- Ni<sub>3</sub>Pt/SiO<sub>2</sub> interface: ML-DFT (r2SCAN) (remark: a learned potential made the glass) unrelaxed work of separation 0.75 J/m²
- Nb3Pt on amorphous HfO2: ML-DFT (r2SCAN) (remark: a learned potential made the glass) unrelaxed work of separation 3.01 J/m²
- crystalline TaTc/Al<sub>2</sub>O<sub>3</sub> interface: ML-DFT (r2SCAN) (remark: a learned potential made the glass) unrelaxed work of separation 2.78 J/m²
- Cr3Hf on amorphous ZrO2: ML-DFT (r2SCAN) (remark: a learned potential made the glass) unrelaxed work of separation 3.72 J/m²